ML-DFT-r2SCAN gives Sc2LaSb (Cmcm) a phonon-limited resistivity at 300 K of 100 μΩ cm. ML-r2SCAN+rVV10 predicts that monolayer GaTe on Ru(10-10) has a unrelaxed work of separation of 1.61 J/m². ML-DFT-HSE06 gives CaZnTe2 (P-4m2) an electronic permittivity of 5.57. ML-DFT-r2SCAN gives Rb3ScI6 (Fmmm) a mean lattice thermal conductivity with one isotope of each element at 300 K by the Boltzmann equation in r2SCAN of 0.240 W/(m K). ML-DFT-r2SCAN gives K dissolved in Ti at 600 K a free energy of segregation to grain boundaries of -0.52 eV. ML-DFT-r2SCAN gives Au2Ga(10-11) surface (P-62m) a surface energy of 0.72 J/m². ML-DFT-r2SCAN predicts that the P_Sb + Sb_P antisite pair in ordered LiAl4Sb0.5P6.5 (F-43m) (charge: 0) has an energy to exchange two nearby atoms of -0.25 eV. ML-DFT-HSE06 gives SrAuBi (F-43m) a predicted band gap of 0.00 eV. ML-r2SCAN+rVV10 gives hexagonal AuSn(10-10) grown on orthorhombic InGaN2(010) [wurtzite (10-10)] (remark: this method failed a lab check) a work of separation of 1.76 J/m². ML-r2SCAN+rVV10 with HSE06 band edges gives a cubic In2O3(110)/orthorhombic CsS(101) stack a valence offset (film less substrate) of -1.31 eV. ML-r2SCAN+rVV10 gives Na4AlNH4 (Cmc21) an electron effective mass of 0.44 electron masses. ML-r2SCAN+rVV10 gives amorphous Zr–Sr–Hf–O (27.3 at.% Zr, 4.9 at.% Sr, 2.8 at.% Hf and 65 at.% O) (remark: a learned potential made the glass) a density of 5.62 g/cm³. ML-r2SCAN+rVV10 with HSE06 band edges predicts that a film of hexagonal Nb2GaC(10-10) on trigonal TiS2(0001) (remark: this method failed a lab check) has an electron barrier of 0.27 eV. ML-DD-RSH-CAM gives F on O's site in LiCuO (I4/mmm) (remark: further charges may be stable) a transition level above valence band (+1/0) of 1.60 eV. an ML model of the study of a defect (r2SCAN, against HSE06's band edges) gives a substitutional Be impurity at the In site in ordered In0.875Al0.125P (F-43m) (remark: further charges may be stable) a defect's formation energy in mid-gap, under the growth that favours it of 0.40 eV. ML-r2SCAN+rVV10 predicts that SbAt3Br2Cl6 (P-1) has an electron effective mass of 1.67 electron masses. ML-r2SCAN+rVV10 gives AcO(OH) in bilayer form (remark: this method failed a lab check) a work of separation of 0.542 J/m². ML-DFT-r2SCAN predicts that SnRh6Zn (P4/mmm) has a plasma frequency of 4.75 eV. ML-r2SCAN with HSE06 band edges predicts that the O self-interstitial in Sc3Ga5O12 (Ia-3d) (remark: further charges may be stable) has a transition level above valence band (+1/0) of 1.22 eV. ML-DFT-r2SCAN gives Ti5Ge3 (I4/mcm) a phonon-limited resistivity at 300 K of 85 μΩ cm. ML-DFT-r2SCAN predicts that KFeO3 (R-3) has a bulk modulus of 82 GPa. ML-r2SCAN with HSE06 band edges predicts that interstitial Sn in MgSnO3 (R-3) (remark: further charges may be stable) has a transition level above valence band (+1/0) of 4.09 eV. ML-r2SCAN+rVV10 predicts that rhombohedral RbLuSe2(10-14) grown on rhombohedral InBO3(10-14) (remark: this method failed a lab check) has a work of separation of 0.92 J/m². ML-r2SCAN+rVV10 gives 1L BiOI/Au(110) a unrelaxed work of separation of 0.52 J/m². ML-r2SCAN on a learned potential's paths predicts that Sn vacancy migration in SnV2Te6 (P21) (ion charge: 2, path: the easiest) has a migration barrier of 1.21 eV. ML-DFT-r2SCAN gives a-Si0.92Sc0.08O1.96 (remark: a learned potential made the glass) a static dielectric constant of 4.26. an ML model of a dielectric-dependent hybrid+SOC gives KTaO3/BaSn0.5Ge0.5O3 on SrTiO3(001) (remark: this method failed a lab check) an electron barrier from the first layer into the second of -1.65 eV. an ML model of a learned potential predicts that amorphous Al45Si44Sr11 oxynitride with 18% N has a density of 2.93 g/cm³. ML-r2SCAN+rVV10 gives Ac9InBi2O18 (Cmcm) a bulk modulus of 106 GPa. ML-r2SCAN+rVV10 gives amorphous Zn47Si28Y21La4 oxide (remark: a learned potential made the glass) a Young's modulus of 90 GPa. ML-DFT-r2SCAN predicts that Ba2RhF7(001) surface (P21/c) (from the bulk band edges) has an ionization energy of 5.47 eV. ML-HSE06, on the structure from r2SCAN+rVV10 predicts that C3O6Br8 (P21212) has an electronic permittivity in HSE06 of 3.08.